Surrogate-model predictions

Q: What does surrogate r2SCAN+rVV10 give for monoclinic LaNbO4 (010) deposited on orthorhombic RbO (011)?
A: The separation work is 0.39 J m-2.

Task: estimate the surrogate r2SCAN+rVV10 result for monoclinic TaS3 (10-1) deposited on hexagonal ZrB2 (10-11).
Answer: separation work 1.15 J m-2

Q: What does surrogate r2SCAN+rVV10 give for orthorhombic Ag2GeS3 (100) deposited on trigonal MgI2 (0001)?
A: The separation work is 0.22 J m-2.

Task: estimate the surrogate r2SCAN+rVV10 result for R-3m Bi4Se3(0001) on Imm2 Cu2GeTe3(101).
Answer: separation work 0.48 J m-2

Q: What does surrogate r2SCAN+rVV10 give for NbB (111) (CrB type) covered by Al (001) (remark: this method has passed no lab check, and failed one on pairs that react)?
A: The ideal work of separation (W_sep) is 3.49 J m-2.

Task: estimate the surrogate r2SCAN+rVV10 result for P4/mbm Nb3B2(110) on P63/mmc InGaO3(0001) (remark: this method failed a lab check: work of separation).
Answer: separation work 3.3 J m-2

Task: estimate the surrogate r2SCAN+rVV10 result for hexagonal La10Si8O3 (10-10) deposited on monoclinic SrAl4O7 (100) (remark: this method failed a lab check: work of separation).
Answer: separation work 1.06 J m-2

Q: What does surrogate r2SCAN+rVV10 give for TaN (11-20) (P-6m2) deposited on cubic LiTl (110)?
A: The separation work is 2.46 J m-2.